ML-r²SCAN+rVV10 gives a neutral Te vacancy in CaCd5Te3Pb9S12 in P-1 a net magnetic moment of the vacancy supercell relative to the pristine supercell of 0.000 Bohr magnetons.

ML-r²SCAN gives a neutral N vacancy in Ti2Zr3Ta3N8 in Im-3m a net magnetic moment of the vacancy supercell relative to the pristine supercell of -0.001 Bohr magnetons.

ML-r²SCAN predicts that a neutral oxygen monovacancy (VO) in Ba2 O6 Pd1 U1 in C2/m, monoclinic has a net magnetic moment of the vacancy supercell relative to the pristine supercell of 0.009 Bohr magnetons.

ML-r²SCAN predicts that a neutral strontium monovacancy (VSr) in Ag2 Sb2 Sr1 in Cmcm, orthorhombic has a net magnetic moment of the vacancy supercell relative to the pristine supercell of -0.001 Bohr magnetons.

ML-r²SCAN gives a neutral Ga vacancy in SrAu2Ga in Pnma a net magnetic moment of the vacancy supercell relative to the pristine supercell of 0.000 Bohr magnetons.

ML-r²SCAN predicts that a neutral nitrogen monovacancy (VN) in ordered Sc0.5Al0.5N in R-3m, rhombohedral has a net magnetic moment of the vacancy supercell relative to the pristine supercell of -0.003 Bohr magnetons.

ML-r²SCAN predicts that a neutral S vacancy in Pd17S15 in Pm-3m has a net magnetic moment of the vacancy supercell relative to the pristine supercell of 0.000 Bohr magnetons.

ML-r²SCAN gives a neutral oxygen monovacancy (VO) in Bi3 O14 Ru4 Y1 in R-3m, rhombohedral a net magnetic moment of the vacancy supercell relative to the pristine supercell of 0.013 Bohr magnetons.

ML-r²SCAN predicts that a neutral cadmium monovacancy (VCd) in Au3 Ca2 Cd3 in R3m, rhombohedral has a net magnetic moment of the vacancy supercell relative to the pristine supercell of 0.000 Bohr magnetons.

ML-r²SCANh predicts that a neutral ruthenium monovacancy (VRu) in H6 Na4 Ru1 in P4/mnc, tetragonal has a net magnetic moment of the vacancy supercell relative to the pristine supercell of 0.005 Bohr magnetons.

ML-r²SCAN predicts that a neutral oxygen monovacancy (VO) in Cu1 Ga9 Mg2 O6 Se12 in P-1, triclinic has a net magnetic moment of the vacancy supercell relative to the pristine supercell of -0.003 Bohr magnetons.

ML-r²SCAN predicts that a neutral Ga vacancy in Zr4GaB3 in P63/mmc has a net magnetic moment of the vacancy supercell relative to the pristine supercell of 0.002 Bohr magnetons.

ML-r²SCAN predicts that a neutral silver monovacancy (VAg) in ordered AgCd0.5Mg1.5GaS4 in P1, triclinic has a net magnetic moment of the vacancy supercell relative to the pristine supercell of 0.002 Bohr magnetons.

ML-r²SCAN+rVV10 gives a neutral tellurium monovacancy (VTe) in Cu2 Si1 Te4 Zn1 in I-4, tetragonal a net magnetic moment of the vacancy supercell relative to the pristine supercell of 0.000 Bohr magnetons.

ML-r²SCAN gives a neutral oxygen monovacancy (VO) in Cd3 Nb7 O20 in Cmmm, orthorhombic a net magnetic moment of the vacancy supercell relative to the pristine supercell of 0.003 Bohr magnetons.

ML-r²SCAN+rVV10 predicts that a neutral nickel monovacancy (VNi) in Ga1 Ni2 Y1 in Pnma, orthorhombic has a net magnetic moment of the vacancy supercell relative to the pristine supercell of -0.005 Bohr magnetons.